Compound & Theory & Remark & Schottky barrier height for electrons [eV] \\
\hline
Cu(111)/ML PbI2 contact & ML-r²SCAN+rVV10 with HSE06 band edges & this method failed a lab check & -0.14 \\
monolayer BiOCl on CoSi2(111) & ML-r²SCAN+rVV10 with HSE06 band edges & this method failed a lab check & 0.24 \\
Pt(110)/ML BiOBr contact & ML-r²SCAN+rVV10 with HSE06 band edges & this method failed a lab check & -0.24 \\
monolayer MoTe2 on ZrSiSe & ML-r²SCAN+rVV10 with HSE06 band edges & this method failed a lab check & 1.16 \\
Ni(111)/ML α-In2Se3 (octahedral In down) contact & ML-r²SCAN+rVV10 with HSE06 band edges & this method failed a lab check & -0.32 \\
Pt(100)/ML antimonene contact & ML-r²SCAN+rVV10 with HSE06 band edges & this method failed a lab check & 0.99 \\
TaS2/ML PdSe2 contact & ML-r²SCAN+rVV10 with HSE06 band edges & this method failed a lab check & 1.82 \\
monolayer MoSSe (S side down) on Cu3Au(111) & ML-r²SCAN+rVV10 with HSE06 band edges & this method failed a lab check & 0.39 \\
monolayer phosphorene on Sb(0001) & ML-r²SCAN+rVV10 with HSE06 band edges & this method failed a lab check & 0.54 \\
NbN(100)/ML SnSe2 contact & ML-r²SCAN+rVV10 with HSE06 band edges & this method failed a lab check & 0.02 \\
Nb2CS2/ML ZrS3 contact & ML-r²SCAN+rVV10 with HSE06 band edges & this method failed a lab check & 1.04 \\
Zr(0001)/ML GeS contact & ML-r²SCAN+rVV10 with HSE06 band edges & this method failed a lab check & 1.31 \\
Pd(100)/ML h-BN contact & ML-r²SCAN+rVV10 with HSE06 band edges & this method failed a lab check & 2.88 \\
CoSi2(110)/ML InSe contact & ML-r²SCAN+rVV10 with HSE06 band edges & this method failed a lab check & 0.51 \\
Ta(110)/ML MoSi2N4 contact & ML-r²SCAN+rVV10 with HSE06 band edges & this method failed a lab check & 0.61 \\
RhTe2/ML BiOBr contact & ML-r²SCAN+rVV10 with HSE06 band edges & this method failed a lab check & 0.23 \\